Surrogate-model predictions (not calculations)

ML-r2SCAN+rVV10 with HSE06 band edges run on ZrSiO₄(100) (I4₁/amd)/RbI(100) (Fm3̄m) heterostructure finished: valence offset (film less substrate) = -1.9 eV
ML-r2SCAN+rVV10 with HSE06 band edges run on Fm-3m SrO(100) on 4H SiC(0001)A finished: valence offset (film less substrate) = -2.8 eV
ML-r2SCAN+rVV10 with HSE06 band edges run on AgInSe₂(101) (I4̄2d)/BAs(110) (F4̄3m) heterostructure finished: valence offset (film less substrate) = -0.5 eV
ML-r2SCAN+rVV10 with HSE06 band edges run on LaAlO₃(110) (Pm3̄m)/CuGaSe₂(101) (I4̄2d) heterostructure finished: valence offset (film less substrate) = -2.7 eV
ML-r2SCAN+rVV10 with HSE06 band edges run on Ba₃As₁₄(011) (P2₁/c)/BaTiO₃(100) (P4mm) heterostructure finished: valence offset (film less substrate) = 2.3 eV
ML-r2SCAN+rVV10 with HSE06 band edges run on R-3m TlErS2(0001) on I-42d CuInSe2(110) (remark: 4f levels left out) finished: valence offset (film less substrate) = 0.7 eV
ML-r2SCAN+rVV10 with HSE06 band edges run on F-43m SiGe(110) on Fm-3m Na2O(110) finished: valence offset (film less substrate) = 3.6 eV
ML-r2SCAN+rVV10 with HSE06 band edges run on Fm-3m LiI(100) on I-42d CuInS2(110) finished: valence offset (film less substrate) = -1.0 eV
ML-r2SCAN+rVV10 with HSE06 band edges run on La₂O₃(011̄1) (P3̄m1)/CaCrO₄(100) (I4₁/amd) heterostructure, coincidence cell 2 finished: valence offset (film less substrate) = 1.8 eV
ML-r2SCAN+rVV10 with HSE06 band edges run on CdO(100) (Fm3̄m)/InSb(110) (F4̄3m) heterostructure finished: valence offset (film less substrate) = -1.6 eV
ML-r2SCAN+rVV10 with HSE06 band edges run on P-4m2 CdZnTe2(100) [zincblende (110)] on I-42d AgGaSe2(101) finished: valence offset (film less substrate) = 0.4 eV
ML-r2SCAN+rVV10 with HSE06 band edges run on Bi₂S₃(100) (Pnma)/AlSb(110) (F4̄3m) heterostructure finished: valence offset (film less substrate) = -1.5 eV
ML-r2SCAN+rVV10 with HSE06 band edges run on MgSiN₂(100) (Pna2₁)/MoSe₂(0001) (P6₃/mmc) heterostructure finished: valence offset (film less substrate) = -0.9 eV
ML-r2SCAN+rVV10 with HSE06 band edges run on Ba₂ZnSb₂(110) (Ibam)/SnO₂(100) (P4₂/mnm) heterostructure, coincidence cell 2 finished: valence offset (film less substrate) = 3.6 eV
ML-r2SCAN+rVV10 with HSE06 band edges run on CaO₂H₂(0001) (P3̄m1)/GeO₂(110) (P4₂/mnm) heterostructure finished: valence offset (film less substrate) = 2.7 eV
ML-r2SCAN+rVV10 with HSE06 band edges run on P41212 MgAs4(100) on F-43m BN(110) finished: valence offset (film less substrate) = 2.8 eV
ML-r2SCAN+rVV10 with HSE06 band edges run on ZnTiO₃(0001) (R3̄)/GaN(111)A (F4̄3m) heterostructure, coincidence cell 2 finished: valence offset (film less substrate) = -1.7 eV
ML-r2SCAN+rVV10 with HSE06 band edges run on InN(101̄0) (P6₃mc)/RbTmS₂(0001) (R3̄m) heterostructure (remark: 4f levels left out) finished: valence offset (film less substrate) = -1.0 eV
ML-r2SCAN+rVV10 with HSE06 band edges run on Ba₃Nb₂O₈(0001) (R3̄m)/Bi₂Al₄O₉(100) (Pbam) heterostructure, coincidence cell 2 finished: valence offset (film less substrate) = -0.6 eV
ML-r2SCAN+rVV10 with HSE06 band edges run on HfO₂(111) (P2₁/c)/AlN(112̄0) (P6₃mc) heterostructure finished: valence offset (film less substrate) = -0.8 eV
ML-r2SCAN+rVV10 with HSE06 band edges run on CuBr(110) (F4̄3m)/Mg₃NF₃(100) (Pm3̄m) heterostructure finished: valence offset (film less substrate) = 1.6 eV
ML-r2SCAN+rVV10 with HSE06 band edges run on InGaSb₂(001) (P4̄m2) [zincblende (100)]/BaO(100) (Fm3̄m) heterostructure finished: valence offset (film less substrate) = 2.5 eV
ML-r2SCAN+rVV10 with HSE06 band edges run on GeAsSe(001) (Pnna)/DyVO₄(010) (Pbcn) heterostructure (remark: 4f levels left out) finished: valence offset (film less substrate) = 2.2 eV
ML-r2SCAN+rVV10 with HSE06 band edges run on Na₂Se(111) (Fm3̄m)/Ba₃As₂O₈(011̄2) (R3̄m) heterostructure finished: valence offset (film less substrate) = 2.7 eV